ML estimates for real and hypothetical materials (not simulated directly).

We ran ML-DFT (r2SCAN) on BaCaPrBiO6 (P-1) (remark: without LO-TO splitting) and found that its highest Γ-point phonon frequency is 630 cm^-1.